# Neural-network predictions for real and hypothetical materials

At the ML-r2SCAN+rVV10 level, SiO2–In2O3–ZrO2 glass (68.9 mol% SiO2, 11.1 mol% In2O3, 20 mol% ZrO2) (remark: a learned potential made the glass) shows a mass density (ρ) of 3.58 g/cm3. At the ML-r2SCAN+rVV10 with HSE06 band edges level, Ge vacancy in Ca2AlGeP (P21/m) (in the growth that favours it most) (remark: further charges may be stable) shows a defect formation enthalpy with the Fermi energy at midgap of 1.99 eV. According to ML-r2SCAN, Fe72Al3B25 glass (at.%) (remark: a learned potential made the glass) has a mass density (ρ) of 7.09 g/cm3. According to ML-r2SCAN, BiPtS (P213) has a ρ(300 K) of 67 uOhm cm. At the ML model of a dielectric-dependent hybrid+SOC level, β-Al0.75In0.5Ga0.75O3/β-Al0.25Ga1.75O3 on β-Al0.75Ga1.25O3(001) (remark: this method failed a lab check) shows an E_v(first layer) - E_v(second layer) of 0.20 eV. At the ML-r2SCAN+U level, Hg2NiF6 (P-3) shows an electron band mass of 0.40 mₑ. At the ML-r2SCAN+rVV10 level, BL SiAs2 (remark: this method failed a lab check) shows an interfacial work of separation of 0.291 J m⁻². According to ML-r2SCAN, the (20-27) surface of Mo2Tc2Si3 (P6_3/mmc) has a vacuum work function of 4.63 eV. At the ML-r2SCAN+rVV10 level, ThIr5(10-10) (P6/mmm) on top of Al(100) (Fm-3m) (remark: this method failed a lab check) shows a separation work of 4.70 J m⁻². According to ML-r2SCAN, ZrSe4 (I4_1/a) has a formation energy per atom of -0.88 eV per atom. According to ML-r2SCAN with HSE06 band edges, N vacancy in BaSi2O2N2 (Pbcn) (remark: further charges may be stable) has a (0/1-) thermodynamic transition level above the valence band edge of 3.95 eV. At the ML-GW (G0W0@r2SCAN) level, MoSn2N4 (R3m) shows a predicted energy gap of 1.01 eV. At the ML-r2SCAN level, Ga/N site exchange in GaAl2N3 (Cc) (charge: 0) shows a site-exchange energy for two neighboring atoms of 12.15 eV. At the ML-r2SCAN+rVV10 level, Os(0001) deposited on SnO2-terminated cubic perovskite-structured BaSnO3(001) (remark: this method failed a lab check) shows an ideal work of separation (W_sep) of 2.17 J m⁻². At the ML-r2SCAN level, BaMo on amorphous SiO2 (remark: a learned potential made the glass; this method failed a lab check) shows an effective work function of 2.84 eV. According to ML-HSE06, a fluorine-on-oxygen substitution in Ca5SeO4 (C2/m) (remark: further charges may be stable) has a (1+/0) thermodynamic transition level above the valence band edge of 3.95 eV. At the ML model of the study of adsorption in HSE06+D4 (starting from r2SCAN's structures) level, the (100) surface of yttrium vanadate (I4_1/amd) shows a HSE06+D4 adsorption energy of sulfur of 1.43 eV. At the ML-r2SCAN+U level, a neutral O vacancy in BNbO4 (C2/m) (O-rich) shows a formation energy of 5.28 eV. According to ML-r2SCAN, MoFeC (P6_3mc) has a predicted energy gap of 0.00 eV. At the ML-HSE06, on the structure from r2SCAN level, RaHfZr2Ta2O12 (C2) shows an ε_∞ (HSE06) of 3.83. According to ML-HSE06 on a learned potential's paths, Sc migration by the interstitial mechanism in Sc2Te3 (R-3m) (charge: 3, path: the easiest) has an E_mig of 1.55 eV. According to ML-r2SCAN, Cu9Mo5 (R-3m) has a Drude plasma energy ħΩ_p of 4.19 eV. At the ML-r2SCAN+rVV10 level, the (10-14) surface of Bi4Te2Se (R-3m) shows a vacuum work function of 4.19 eV. According to ML-r2SCAN, the (10-14) surface of Ba3Hf2CuPt (R3) has a chlorine adsorption energy calculated with the r²SCAN functional of -3.17 eV. At the ML-r2SCAN+rVV10 level, Ni(001) deposited on FeB-structured TiSi(110) (remark: this method failed a lab check) shows an ideal work of separation (W_sep) of 4.09 J m⁻². According to ML-HSE06+SOC, Al0.9375Ga0.0625As0.5P0.5/Al0.25Ga0.75As0.625Sb0.375 on GaAs(001) (remark: this method failed a lab check) has an E_c(second layer) - E_c(first layer) of 0.42 eV. According to ML-r2SCAN+rVV10, HfO2–Ta2O5–CaO–Al2O3 glass (47.8 mol% HfO2, 21.4 mol% Ta2O5, 26.4 mol% CaO, 4.4 mol% Al2O3) (remark: a learned potential made the glass) has an energy of formation from the elements of -3.39 eV per atom. At the ML-r2SCAN+U level, Ba5Gd6Y8Pu3Mg4O39 (I4/m) shows a shear modulus G of 70 GPa. According to ML-r2SCAN+rVV10, Pd2AsTe (P-3m1) has a shear modulus G of 20.3 GPa. According to ML-r2SCAN with HSE06's shift, Sb8Te45Se47 glass (at.%) (remark: a learned potential made the glass; this method failed a lab check) has a predicted Tauc bandgap E_g of 0.74 eV. According to ML-r2SCAN+rVV10 with HSE06 band edges, the Sn(101)/1L h-BN contact (remark: this method failed a lab check) has an electron injection barrier of 2.82 eV. According to ML-HSE06, a nitrogen-on-sulfur substitution in NaLaGa4S8 (Fddd) (remark: further charges may be stable) has a (0/1-) thermodynamic transition level above the valence band edge of 0.94 eV.